| crystal | method | equilibrium interfacial distance d0 [angstrom] |
|---|---|---|
| Rh(001) on V-ended VB2(0001) (aluminium diboride structure) | ML-r2SCAN+rVV10 | 1.99 |
| Ca (001) deposited on LaPO₄ (010) (monazite structure) | ML-r2SCAN+rVV10 | 1.61 |
| Na(110) on CaO(110) (rock salt structure) | ML-r2SCAN+rVV10 | 2.26 |
| Ir (111) deposited on Ta-terminated Ta₂N (101̄1) (ε-Fe2N structure) | ML-r2SCAN+rVV10 | 1.74 |
| Fe (110) deposited on RhSi (001) (FeSi structure) | ML-r2SCAN+rVV10 | 1.89 |
| RuAl (110) deposited on BeAl₂O₄ (100) (olivine structure) | ML-r2SCAN+rVV10 | 1.92 |
| Rh (111) deposited on ZrO₂ (101) (tetragonal zirconia structure) | ML-r2SCAN+rVV10 | 1.85 |
| Co (0001) deposited on W₂B (101) (CuAl2 structure) | ML-r2SCAN+rVV10 | 1.78 |
| CuAu(101) on Ti-ended Ti2GaC(0001) (211 MAX structure) | ML-r2SCAN+rVV10 | 2.22 |
| NiAl (110) deposited on Ta₂C (011̄1) (anti-CdI2 structure) | ML-r2SCAN+rVV10 | 2.09 |
| V (110) deposited on La₂SiO₅ (1̄01) (X1 oxyorthosilicate structure) | ML-r2SCAN+rVV10 | 1.39 |
| Ca (001) deposited on MoO₂ (010) (tugarinovite structure) | ML-r2SCAN+rVV10 | 0.97 |
| Sr (111) deposited on Hf-terminated SrHfO₃ (101) (orthorhombic perovskite structure) | ML-r2SCAN+rVV10 | 1.91 |
| Fe (110) deposited on Zr-terminated CaZrO₃ (010) (orthorhombic perovskite structure) | ML-r2SCAN+rVV10 | 1.70 |
| Ir(001) on WC-ended W2C(110) (ζ-Fe2N structure) | ML-r2SCAN+rVV10 | 1.48 |
| Cu₃Au (111) deposited on WB (112) (α-MoB structure) | ML-r2SCAN+rVV10 | 1.77 |